Surrogate-model predictions

Crystal; Symmetry; Case; Theory; Remark; Result
ZrO2; -; N_O with a neighbouring V_O with charge +1, tetragonal; estimated r2SCAN; -; hopping barrier for long-range diffusion 1.14 eV
m-HfO2; -; Nb on Hf's site next to interstitial F; surrogate HSE06; shallow levels aren't counted; (-1/-2) level measured from the valence band maximum 4.68 eV
silicon; -; B on Si's site next to Cr on Si's site; ML-HSE06; -; binding energy of the pair in charge state +1 0.84 eV
zinc-blende ZnSe; -; Mg-on-Zn substitution adjacent to a single P atom replacing Zn; ML-estimated HSE06; -; pair binding energy for a Fermi level at the conduction band's bottom 0.23 eV
rhombohedral LaAlO3; -; In on La's site next to interstitial K; estimated HSE06; shallow levels aren't counted; location of ε(+2/+1) above the valence band edge 0.12 eV
beta-Ga2O3; -; Be at a site normally held by Ga immediately neighbouring interstitial Cr; estimated HSE06; -; pair binding energy at total charge +2 2.25 eV
cubic CdTe; -; C_Cd-I_Te complex; ML-HSE06; -; binding energy for C_Cd(+2) + I_Te(+1) → C_Cd–I_Te(+3) -0.58 eV
bixbyite In2O3; -; Ni_i-O_i pair; ML-estimated HSE06; shallow levels aren't counted; (+2/0) level measured from the valence band maximum 1.61 eV
wurtzite GaN; -; nearest-neighbour pair of the C-on-N substitution and the Na_Ga substitutional defect; ML-predicted HSE06; shallow levels aren't counted; transition level for -2/-3 relative to the VBM 3.15 eV
germanium; -; substitutional Bi on the Ge site and the Te-on-Ge substitution on neighbouring sites; ML-estimated HSE06; -; binding energy (attraction positive) for Bi_Ge(+1) + Te_Ge(+2) → Bi_Ge–Te_Ge(+3) -0.69 eV
h-BN; P63/mmc; Al on B's site next to Y on B's site; estimated HSE06; -; charge-neutral pair binding energy 0.28 eV
wurtzite ZnO; P63mc; nearest-neighbour pair of the Mg-on-Zn substitution and one C atom in place of a host O atom; estimated HSE06; shallow levels aren't counted; ε(+4/+2) referenced to the valence band edge 0.46 eV
WSe2; P63/mmc; interstitial indium diffusion, bulk 2H, charge +1; estimated r2SCAN; -; migration enthalpy 1.58 eV
SnO; P4/nmm; interstitial Sb atoms [-1], tetragonal; ML-predicted r2SCAN; -; migration barrier 0.74 eV
α-quartz SiO2; -; Sn_Si substitutional defect in the first coordination shell of Cr at an interstitial site; estimated HSE06; shallow levels aren't counted; 0/-1 charge-state transition energy above the VBM 6.7 eV
β-Si3N4; P63/m; Cr at an interstitial site immediately neighbouring an interstitial O atom; ML-HSE06; shallow levels aren't counted; ε(+1/0) − E_V 1.68 eV